Machine-learning estimates, not calculations

HfZrO4 (Pc), Ga_Hf substitution beside a beryllium atom occupying a hafnium site, an ordered alloy by ML-predicted HSE06 -> binding energy for Be_Hf(0) + Ga_Hf(-1) → Be_Hf–Ga_Hf(-1) 1.02 eV
ZnTe, As(Te) diffusing via V(Te) in charge state +1, zinc-blende by ML-estimated r2SCAN -> hopping barrier for long-range diffusion 1.53 eV
α-quartz GeO2, complex of Al on the Ge site and Be replacing a Ge atom by surrogate HSE06 -> binding energy of the complex formed via Al_Ge(-1) + Be_Ge(0) → Al_Ge–Be_Ge(-1) 0.62 eV
monoclinic ZrO2, complex of an extra, interstitial chromium atom and an oxygen interstitial by ML-HSE06 -> binding energy of the pair in charge state -2 0.3 eV